Surrogate-model predictions

At the surrogate HSE06 level, a N atom occupying an O site next to W on the Ge site in rutile GeO2 [P42/mnm] shows a binding energy of the pair in charge state +1 of 1.84 eV.

At the ML-predicted r2SCAN level, the -1 state of interstitially diffusing I in AlN (wurtzite) shows a migration energy of 1.36 eV.

According to surrogate HSE06, a nearest-neighbor pair of strontium replacing a zirconium atom and a Li_Hf substitution in Hf0.5Zr0.5O2 in hafnia's polar orthorhombic form, with Hf and Zr in alternate (001) planes has an association energy for Li_Hf(-1) + Sr_Zr(-2) → Li_Hf–Sr_Zr(-3) of 0.79 eV.

According to ML-predicted HSE06, the 1NN complex of the B_Hf substitutional defect with one Ti atom in place of a host Hf atom in o-HfO2 [Pca21] has a binding energy (positive if they attract) (B_Hf(-1) + Ti_Hf(0) → B_Hf–Ti_Hf(-1)) of 0.41 eV.

According to ML-estimated HSE06, a single Si vacancy and I occupying one N site side by side in β-Si3N4 has a fixed-charge binding energy for I_N(+2) + v_Si(0) → I_N–v_Si(+2) of 4.99 eV.

At the ML-HSE06 level, a complex of the Bi_C substitutional defect and the N interstitial at nearest-neighbour separation in diamond (remark: shallow levels aren't counted) shows a thermodynamic +1/0 level above the valence band of 1.47 eV.

At the surrogate HSE06 level, a nearest-neighbor pair of tellurium in place of one phosphorus atom and indium at a phosphorus site in zinc-blende InP shows a binding energy (positive if they attract) (In_P(+1) + Te_P(+1) → In_P–Te_P(+2)) of -0.17 eV.

At the ML-predicted HSE06 level, Nb on Si's site next to interstitial F in α-quartz SiO2 shows a defect-pair binding energy for Nb_Si(+1) + F_i(-1) → Nb_Si–F_i(0) of 2.06 eV.